Output of a DFT surrogate for possibly hypothetical materials (not first-principles results)

Formula, Symmetry, System, Method, Remark, Result
C₅H₁₂F₅N₂P, Cc, -, ML-r2SCAN+rVV10, -, hole mass 10.2 m_e
non-crystalline Sb₂₄Ga₇₆, -, -, ML-r2SCAN+D3, a learned potential made the glass, predicted gap without tail states 1.43 eV
Nb2BeSb, Amm2, -, ML-r2SCAN, -, bulk modulus 162 GPa
interface of SrSnO₃ with LaAl₀.₅Y₀.₅O₃ (substrate: SrSnO₃(001)), -, -, an ML model of a dielectric-dependent hybrid+SOC, this method failed a lab check, hole barrier from the first layer into the second -0.61 eV
Au9 Pt10 Te6(100) slab, Cmm2, -, ML-r2SCAN, -, work function 4.87 eV
"cubic SrF₂ (110)/cubic NaBr (100) heterojunction, lattice match 3", -, -, ML-r2SCAN+rVV10 with HSE06 band edges, -, valence offset (film less substrate) -3.04 eV
Ni1 Os2(150) slab, Cmcm, -, ML-PBEsol, -, work function 5.21 eV
Au1 Ba4 Rh1, P2₁/c, "barium–gold anti-site defect pair, charge: 0", ML-r2SCAN, -, energy to exchange two nearby atoms 2.16 eV
CoWO₃(SeO₃)·H₂O, P1̄, -, ML-r2SCAN+U, without LO-TO splitting, highest zone-center phonon 3575 cm-1
Rb1 S12 V3 Zr2, R3̄c, -, ML-HSE06, -, predicted band gap 1.55 eV
IrNi, P4/nmm, (001) surface, ML-RPBE, -, adsorption energy of H by RPBE -0.33 eV
Ca2 Cu4 Ge1 Sc3, P4̄m2, -, ML-r2SCAN, -, plasma frequency 2.89 eV